Estimated by a model fitted to DFT

Within surrogate r2SCAN+rVV10, Bi2Te3(0001) covered by CdTe(111)B is found to have a work of interfacial separation of 0.3 J m-2.

Within surrogate r2SCAN+rVV10, AgScO2(0001) covered by ThN(111) (remark: this method failed a lab check: work of separation) is found to have a work of interfacial separation of 2.3 J m-2.

SrMg(110) covered by CoGa3(001) was studied in surrogate r2SCAN+rVV10, where its work of interfacial separation equals 2.1 J m-2.

Within surrogate r2SCAN+rVV10, BaBiO3(010) covered by Na(100) (remark: this method failed a lab check: work of separation) is found to have a work of interfacial separation of 1.7 J m-2.

PtS(110) covered by LiPd(10-10) was studied in surrogate r2SCAN+rVV10 (remark: this method failed a lab check: work of separation), where its work of interfacial separation equals 2.2 J m-2.

Within surrogate r2SCAN+rVV10, Ge(111) covered by K2PtS2(011) is found to have a work of interfacial separation of 0.6 J m-2.

Within surrogate r2SCAN+rVV10, TbMg(110) covered by Ni3P(110) is found to have a work of interfacial separation of 3 J m-2.

the rock salt-type ZrC(001)/CoAl(110) interface was studied in surrogate r2SCAN+rVV10 (remark: this method has passed no lab check, and failed one on pairs that react), where its work of separation (WoS) equals 2.6 J m-2.